Q: What does ML-r2SCAN+U shifted to the HSE06 gap give for SrFeIrO₆ [P312]?
A: The refractive index for 589 nm light polarised normal to the c axis is 3.45.

Q: What does ML-r2SCAN shifted to the HSE06 gap + SOC give for ScPaTi2O8 [I-4m2]?
A: The refractive index for 589 nm light polarised normal to the c axis is 2.24.

Q: What does ML-r2SCAN+rVV10 shifted to the HSE06 gap give for Be₄AlC₂N [I4/mmm]?
A: The refractive index for 589 nm light polarised normal to the c axis is 2.64.

Q: What does ML-r2SCAN+rVV10 shifted to the HSE06 gap give for N₁₂H₁₈ [R-3]?
A: The refractive index for 589 nm light polarised normal to the c axis is 1.63.

Q: What does ML-r2SCAN shifted to the HSE06 gap give for LaYCu₂O₂Te₂ [P4mm]?
A: The refractive index for 589 nm light polarised normal to the c axis is 3.08.

Task: estimate the ML-r2SCAN shifted to the HSE06 gap result for LiKPtF₆ [P-31c].
Answer: refractive index for 589 nm light polarised normal to the c axis 1.55

Task: estimate the ML-r2SCAN shifted to the HSE06 gap result for KRb7Ca4Te8O24 [R-3m].
Answer: refractive index for 589 nm light polarised normal to the c axis 1.86

Task: estimate the ML-r2SCAN+U shifted to the HSE06 gap result for PbCrSbO₆ [P4₂nm].
Answer: refractive index for 589 nm light polarised normal to the c axis 2.26

Task: estimate the ML-r2SCAN shifted to the HSE06 gap result for AgF [I4₁/amd].
Answer: refractive index for 589 nm light polarised normal to the c axis 2.00

Q: What does ML-r2SCAN+rVV10 shifted to the HSE06 gap give for RbPbInBr₆ [P312]?
A: The refractive index for 589 nm light polarised normal to the c axis is 1.95.

Task: estimate the ML-r2SCAN shifted to the HSE06 gap result for LiSr3TaO6 [R-3c].
Answer: refractive index for 589 nm light polarised normal to the c axis 1.93

Q: What does ML-r2SCAN+rVV10 shifted to the HSE06 gap give for HgYSeBr [P3m1]?
A: The refractive index for 589 nm light polarised normal to the c axis is 2.74.

Q: What does ML-r2SCAN shifted to the HSE06 gap give for ScNaOSe [R-3m]?
A: The refractive index for 589 nm light polarised normal to the c axis is 2.38.

Q: What does ML-r2SCAN+rVV10 shifted to the HSE06 gap give for C₈H₂₄As₆BiN₂RbS₁₂ [R-3]?
A: The refractive index for 589 nm light polarised normal to the c axis is 2.57.

Task: estimate the ML-r2SCAN+U shifted to the HSE06 gap result for CaV₂ZrO₆ [R3].
Answer: refractive index for 589 nm light polarised normal to the c axis 2.27

Q: What does ML-r2SCAN+U shifted to the HSE06 gap give for FeGaVO4 [P4122]?
A: The refractive index for 589 nm light polarised normal to the c axis is 2.21.